{"compound": "SrV2PoO8", "space_group": "P21/c", "system": "interstitial H, in the growth that favours it most", "method": "ML-r2SCAN with HSE06 band edges", "remark": "further charges may be stable", "formation energy with Fermi level in mid gap [eV]": 0.17}
{"compound": "melt-quenched amorphous Si23.8Mg17.9O43.7N14.6", "method": "an ML model of a learned potential", "density [g/cm³]": 2.72}
{"compound": "BaIn4Pt3", "space_group": "P4/mmm", "method": "ML-r2SCAN", "predicted band gap [eV]": 0.00}
{"compound": "Ag3GeMg3O17Ra3", "space_group": "C2/m", "system": "(20-1) surface plane, from the bulk band edges", "method": "ML-HSE06", "ionization energy [eV]": 6.23}
{"compound": "indium arsenide channel with an a-GeZnO3 dielectric", "method": "ML-r2SCAN with hybrid band edges", "remark": "a learned potential made the glass; this method failed a lab check", "electron barrier [eV]": 1.60}
{"compound": "melt-quenched amorphous In29.8Zn9.9Nb1.7O58.7", "method": "ML-r2SCAN+rVV10", "remark": "a learned potential made the glass", "density [g/cm³]": 6.58}
{"compound": "Mg16Ir13", "space_group": "P-62m", "system": "(10-10) surface", "method": "ML-r2SCAN", "work function [eV]": 3.81}
{"compound": "C2H7GdO8S", "space_group": "P-1", "method": "ML-HSE06", "predicted band gap [eV]": 6.98}
{"compound": "Pt2RhSb", "space_group": "Cmmm", "method": "ML-r2SCAN", "plasma frequency [eV]": 3.07}
{"compound": "AuGa on 6H-SiC(0001)", "method": "ML-r2SCAN with HSE06 band edges", "remark": "this method failed a lab check", "electron barrier [eV]": 1.25}
{"compound": "LiO8Rh4Sc", "space_group": "P1", "method": "ML-r2SCAN", "remark": "without LO-TO splitting", "top optical phonon [cm-1]": 630}
{"compound": "Mg4N7Ti6", "space_group": "P-31m", "system": "(20-21) surface plane", "method": "ML-r2SCAN", "work function [eV]": 3.14}
{"compound": "SrAg4Zn", "space_group": "P-6m2", "system": "(20-21) surface", "method": "ML-r2SCAN", "surface energy [J/m2]": 0.84}
{"compound": "beta-Mo2O8RbSm", "method": "ML-r2SCAN", "mean electron mass [m_e]": 3.1}
{"compound": "Fe6MoTa2", "space_group": "P-6m2", "system": "(0001) surface plane", "method": "ML-RPBE", "adsorption energy of H by RPBE [eV]": -0.72}
{"compound": "F12GaMn2Na5", "space_group": "P-1", "method": "ML-r2SCAN+U", "remark": "without LO-TO splitting", "top optical phonon [cm-1]": 538}
{"compound": "CaZrTi2O7", "space_group": "C2/c", "system": "Zr and Ti on each other's sites, charge: 0", "method": "ML-r2SCAN", "energy to exchange two nearby atoms [eV]": 0.47}
{"compound": "largely disordered Tl3Hf on amorphous Al2O3", "method": "ML-r2SCAN", "remark": "a learned potential made the glass; this method failed a lab check", "effective work function [eV]": 3.71}
{"compound": "BiNiSi4", "space_group": "Cmmm", "system": "(111) surface plane", "method": "ML-RPBE", "adsorption energy of OH by RPBE [eV]": -0.65}
{"compound": "HfTi on an a-ZrO2 substrate", "method": "ML-r2SCAN", "remark": "a learned potential made the glass; this method failed a lab check", "effective work function [eV]": 3.73}
{"compound": "Ta3Sn on GaN(0001)", "method": "ML-r2SCAN with HSE06 band edges", "remark": "this method failed a lab check", "electron barrier [eV]": 0.48}
{"compound": "Ga4MgMnO8", "space_group": "P-1", "system": "neutral O monovacancy, O-rich chemical potentials", "method": "ML-r2SCAN", "defect formation energy [eV]": 4.42}
{"compound": "silicon channel with an a-Sr0.5Ta0.5O1.07N0.46 dielectric", "method": "ML-r2SCAN with hybrid band edges", "remark": "a learned potential made the glass; this method failed a lab check", "electron barrier [eV]": 1.09}
{"compound": "amorphous P38Te33Se29", "method": "ML-r2SCAN+rVV10", "remark": "a learned potential made the glass", "Young's modulus [GPa]": 17.9}